- ZrAl3(001) [I4/mmm] on RuSi(110) [P213]: ML-r²SCAN+rVV10 with HSE06 band edges (remark: this method failed a lab check) Schottky barrier to the conduction band 0.41 eV